Properties predicted by machine learning for real and hypothetical materials:

| Crystal | Symmetry | Method | Remark | Predicted band gap [eV] |
|---|---|---|---|---|
| CoO₈V₂Zn₂ | Cmce, No. 64 | ML-HSE06 hybrid DFT | - | 3.58 |
| As₂BaHf | R3̄m, No. 166 | ML-HSE06 hybrid DFT | - | 0.00 |
| Bi₃O₂S₃ | C2/m, No. 12 | ML-HSE06 hybrid DFT | - | 1.06 |
| Bi₅La₆Sb | C2/m, No. 12 | ML-HSE06 hybrid DFT | - | 0.00 |
| Cs₅HfPa₃S₁₂ | Cmcm, No. 63 | ML-HSE06 hybrid DFT | - | 2.33 |
| LiTe₃ThTl | Cmcm, No. 63 | ML-HSE06 hybrid DFT | - | 1.89 |
| BeI₄Sr | I4₁/amd, No. 141 | ML-HSE06 hybrid DFT | - | 4.59 |
| Ba₄LaO₁₅Ti₅ | C2/m, No. 12 | ML-HSE06 hybrid DFT | - | 0.00 |
| Ca3Sc2O6 | P21 | ML-HSE06 hybrid DFT | - | 5.22 |
| Hg₅Li₁₆Te₈ | P4/mmm, No. 123 | ML-HSE06 hybrid DFT | - | 0.72 |
| Be₂CaN₂ | I4/mcm, No. 140 | ML-HSE06 hybrid DFT | - | 3.49 |
| Rb4Zn4TeO9 | C2/m | ML-HSE06 hybrid DFT | - | 3.40 |
| Br₃O₉Tl | R3̄c, No. 167 | ML-HSE06 hybrid DFT | - | 3.83 |
| AlBi₃O₁₈Si₆ | P3, No. 143 | ML-HSE06 hybrid DFT | - | 5.03 |
| Mg2Ni3O8 | C2/m | ML-GW (G0W0 from r2SCAN) | - | 2.05 |
| Er6NiBi4I11Br3 | P-1 | ML-HSE06 hybrid DFT | 4f levels left out | 0.94 |
| LiNaS₃U | P2₁/m, No. 11 | ML-HSE06 hybrid DFT | - | 2.25 |
| F₄Na₂Pd | P2₁/c, No. 14 | ML-HSE06 hybrid DFT | - | 3.68 |
| GdK₃O₆Sc₂ | C2/m, No. 12 | ML-DD-RSH-CAM with spin-orbit coupling | - | 6.93 |
| Co₂MnO₆Sr₃ | P312, No. 149 | ML-PBE0 | - | 3.80 |
| Dy₇O₁₂Y | Pc, No. 7 | ML-HSE06 hybrid DFT | 4f levels left out | 5.64 |
| ordered Cs₀.₅K₀.₅I | P4/mmm, No. 123 | ML-HSE06 hybrid DFT | - | 4.80 |
| Mo₂RuSe₄Te₈W₃ | P3m1, No. 156 | ML-HSE06 hybrid DFT | - | 0.60 |
| Ac₄Cu₆In₂O₁₅ | R3̄, No. 148 | ML-HSE06 hybrid DFT | - | 2.91 |